crystal, method, remark, Young's modulus [GPa]
FeBC metallic glass (atomic ratio Fe:B:C = 89:6:5), ML-r²SCAN, a learned potential made the glass; the modulus is about 15% above a fully relaxed glass's, 155
"a-Nb–Te–La–O (14.8 at.% Nb, 12.6 at.% Te, 4.1 at.% La and 68.5 at.% O)", ML-r²SCAN+rVV10, a learned potential made the glass, 58
a-Sn23Zr10.3O66.7, ML-r²SCAN+rVV10, a learned potential made the glass, 130
FeTiP metallic glass (atomic ratio Fe:Ti:P = 78:8:14), ML-r²SCAN, a learned potential made the glass; the modulus is about 15% above a fully relaxed glass's, 143
"a-Ta–Na–O (21.6 at.% Ta, 16.3 at.% Na and 62.1 at.% O)", ML-r²SCAN+rVV10, a learned potential made the glass, 65
a-GeAsSe (atomic ratio Ge:As:Se = 14:44:42), ML-r²SCAN+rVV10, a learned potential made the glass, 19
"a-Hf–Ta–Al–O (15.6 at.% Hf, 9 at.% Ta, 8.7 at.% Al and 66.7 at.% O)", ML-r²SCAN+rVV10, a learned potential made the glass, 134
amorphous Zn63Nb21La16 oxide, ML-r²SCAN+rVV10, a learned potential made the glass, 85
amorphous Zr50H50 at 2.018 g/cm³, ML-r²SCAN+rVV10, a learned potential made the glass, 92
"a-La–B–W–O (17.9 at.% La, 14.9 at.% B, 4.5 at.% W and 62.7 at.% O)", ML-r²SCAN+rVV10, a learned potential made the glass, 64
a-Zr27.8Ba8.3O63.9, ML-r²SCAN+rVV10, a learned potential made the glass, 99
amorphous Ge15Sb38S47, ML-r²SCAN+rVV10, a learned potential made the glass, 24
a-GeSbSe (atomic ratio Ge:Sb:Se = 11:37:52), ML-r²SCAN+rVV10, a learned potential made the glass, 21
a-FePC (atomic ratio Fe:P:C = 60:29:11), ML-r²SCAN, a learned potential made the glass; the modulus is about 15% above a fully relaxed glass's, 155
NiAlW metallic glass (atomic ratio Ni:Al:W = 44:28:28), ML-r²SCAN, a learned potential made the glass; the modulus is about 15% above a fully relaxed glass's, 162
"a-Zr–Al–O–N (21.7 at.% Zr, 20 at.% Al, 28 at.% O and 30.3 at.% N)", ML-r²SCAN+rVV10, a learned potential made the glass, 159